Formula, Symmetry, System, Method, Remark, Result
wurtzite-derived Zn₃MoN₄, -, (010) facet, ML-r2SCAN, -, energy of filled surface states above the top of the valence band 0.169 eV
Cr2Si6Ni4GeAu3, P3, -, ML-r2SCAN, "probably metallic, and in good metals electrons carry most of the heat", "κ_ph,min 1.03 W/(m K)"
tetragonal Ru₂MnSi, P4/mmm, -, ML-r2SCAN, -, absorptive part of the interband relative permittivity at 3 eV 20.0
orthorhombic Mn₆SnBi₂Rh₉, Cmmm, -, ML-r2SCAN, -, −ε_1/ε_2 at 633 nm 0.00
trigonal Ti₆Si₂Ge, P3̄m1, -, ML-r2SCAN, -, N(E_F) 0.500 per eV per atom
tetragonal Si₄PdRuPt, I4/mmm, -, ML-r2SCAN, -, bulk modulus −V(∂P/∂V) 186 GPa
triclinic Mg₆Ga₃CoSi₃O₁₆, P1̄, -, ML-r2SCAN, -, E_coh per atom 5.49 eV per atom
monoclinic Y₂Ru₂CP₂, C2/m, -, ML-r2SCAN, -, stiffness matrix element C11 237 GPa
Sr2Co2GeP2Rh2C, I4mm, -, ML-r2SCAN, -, CIELAB lightness L* 73.6
Ag2Sn4BPAu4, P4/mmm, -, ML-r2SCAN, -, opaque-surface solar absorptance α_sol 27.9 %
triclinic Cs₈Am₂XeF₂₀, P1̄, -, ML-r2SCAN shifted to the HSE06 gap, -, direct contribution to the absorption coefficient at 589 nm 0.0 per μm
monoclinic Nb₂PtLa₆, C2/m, -, ML-r2SCAN+rVV10, -, absorptive part of the interband relative permittivity at 0.75 eV 65
Li3CsF9, Cc, -, ML-r2SCAN shifted to the HSE06 gap, -, direct optical absorption onset E_onset at 1 μm⁻¹ 3.11 eV
monoclinic ZrNiIr, P2/c, -, ML-r2SCAN, -, magnetic polarization J 0.044 T
rhombohedral LaAl₆Ni₂SbO₁₅, R3, -, ML-r2SCAN, -, elastic modulus 299 GPa
tetragonal HoAgSe₂, P4̄2₁m, -, ML-r2SCAN+rVV10 and r2SCAN, -, stiffness matrix element C11 98 GPa